At the ML-r²SCAN level, Ra2RhNbO6 [Fm-3m] shows an atomisation energy per atom of 5.8 eV atom⁻¹.
According to ML-r²SCAN, Mo3Zn2F8 [C2/m] has an atomisation energy per atom of 4.2 eV atom⁻¹.
According to ML-r²SCAN, CaCu2Sb2 [I4/mmm] has an atomisation energy per atom of 3.4 eV atom⁻¹.
According to ML-r²SCAN, Ir2AgSi [P2_1/c] has an atomisation energy per atom of 5.7 eV atom⁻¹.
According to ML-r²SCAN, MnOsTeO6 [P312] has an atomisation energy per atom of 4.6 eV atom⁻¹.
According to ML-r²SCAN, TiNi5Au2 [Immm] has an atomisation energy per atom of 4.5 eV atom⁻¹.
According to ML-r²SCAN+rVV10, ScSnSbO6 [P42nm] has an atomisation energy per atom of 5.5 eV atom⁻¹.
At the ML-r²SCAN level, MoNi3P4 [Pm] shows an atomisation energy per atom of 4.7 eV atom⁻¹.
According to ML-r²SCAN, Ti2Mo2Tc [R-3m] has an atomisation energy per atom of 5.7 eV atom⁻¹.
At the ML-r²SCAN level, Rh3Ga2Si3 [P4/nmm] shows an atomisation energy per atom of 5.1 eV atom⁻¹.
According to ML-r²SCAN, SrNi2P2 [I4/mmm] has an atomisation energy per atom of 4.4 eV atom⁻¹.
According to ML-r²SCAN+rVV10, La3ScSe [Pm-3m] has an atomisation energy per atom of 4.7 eV atom⁻¹.